Approximate values from a learned model for possibly hypothetical materials (not first-principles results).

an ML model of the study of adsorption in HSE06+D4 (starting from r²SCAN's structures) predicts that the (100) face of Sn₂GaV₂ [Cmce] has an O adsorption energy (HSE06+D4) of -1.3 eV.
an ML model of the study of adsorption in HSE06+D4 (starting from r²SCAN's structures) predicts that the (001) face of NiBa₄O₆ [P1̄] has a H adsorption energy (HSE06+D4) of -2.2 eV.